Neural-network predictions

Pnma IrSi(010) on I4/mmm Ba3In2O6(001) | ML-r²SCAN+rVV10 with HSE06 band edges (remark: this method failed a lab check) | Schottky barrier to the conduction band: -0.32 eV
NiAl (110)–Al₂O₃ (100) (β-gallia structure) interface | ML-r²SCAN+rVV10 with HSE06 band edges | Schottky barrier to the conduction band: 2.78 eV
Al₃La on an amorphous SiO₂ substrate | ML-DFT-r2SCAN (remark: a learned potential made the glass; this method failed a lab check) | effective work function: 3.31 eV
Sr₂Se₅ (#1) | ML-r²SCAN and r²SCAN+rVV10 | static dielectric constant ε0: 15.5
In₂TeSe₄ (#87) | ML-r²SCAN and r²SCAN+rVV10 | high-frequency dielectric constant: 9.0
SiGe (Ge fraction 0.28125)/Al₀.₂₅Ga₀.₇₅P₀.₆₈₇₅Sb₀.₃₁₂₅, coherently strained to (001)-oriented Si₀.₅Ge₀.₅ | ML-HSE06+SOC (remark: this method failed a lab check) | valence band discontinuity ΔEv (positive if higher in the first layer): -0.21 eV
ZrH₂ (101)/Li₂O (111) Schottky contact | ML-r²SCAN+rVV10 with HSE06 band edges (remark: this method failed a lab check) | Schottky barrier to the conduction band: 3.58 eV
HgGaPaCl₆ (#163) | ML-r²SCAN+rVV10 | estimated band gap: 1.03 eV